These calculated values have been blurred a little, so none is exact

We ran approximate HSE06 on a nearest-neighbor pair of In replacing a Sn atom and substitutional F on the O sublattice in rutile SnO2 and found that its association energy for F_O(+1) + In_Sn(-1) → F_O–In_Sn(0) is 0.49 eV.

When the N_O-H_i complex in α-quartz SiO2 is calculated with approximate HSE06, the +1/0 level relative to the VBM is 1.07 eV.

When the Be interstitial in charge state +2 in MoS2 in P63/mmc (bulk 2H) is calculated with approximate HSE06, the activation energy for migration (within the (0 0 1) plane) is 0.9 eV.

We ran approximate HSE06 on H at an interstitial site paired with the H interstitial at nearest-neighbour distance in monoclinic HfO2 and found that its binding energy (positive if they attract) (H_i(-1) + H_i(+1) → H_i–H_i(0)) is 1.17 eV.

We ran approximate HSE06 on a Sb_Ge substitution beside arsenic on the germanium site in rutile GeO2 in P42/mnm and found that its complex binding energy with E_F at the conduction band's bottom is 0.62 eV.

We ran approximate HSE06 on the Li_Zn-Si_Ga pair in crystalline InGaZnO4, with Ga and Zn ordered in rows and found that its +1/0 charge-state transition energy above the VBM is 0.64 eV.

We ran approximate r2SCAN on interstitial Ar, q = 0 in InP in F-43m (zinc-blende) and found that its rate-limiting migration barrier (in all three dimensions) is 0.85 eV.

When W on Hf's site in HfZrO4 in Pc (an ordered alloy) is calculated with approximate HSE06 (remark: some electrons of W_Hf(-3) may be the host's own), the energy of the -1/-3 transition above the valence band top is 5.29 eV.

When As on Ga's site next to Mg on Ga's site in zinc-blende GaAs is calculated with approximate HSE06, the thermodynamic +1/0 level above the valence band is 0.39 eV.

We ran approximate HSE06 on the Fe_Ga substitutional defect immediately neighbouring the H interstitial in β-Ga2O3 and found that its +2/+1 level relative to the VBM is 0.61 eV.

We ran approximate HSE06 on Al on Ga's site next to Zn on Ga's site in wurtzite GaN in P63mc and found that its pair binding energy for a Fermi level at mid-gap is 0.27 eV.

When Ge_i(+2) in Si in Fd-3m (diamond-cubic) is calculated with approximate HSE06 (remark: In r2SCAN, at the highest saddle, a mostly empty level lies below the host's valence edge, so the defect may not quite hold this charge there), the migration energy (in all three dimensions) is 1.12 eV.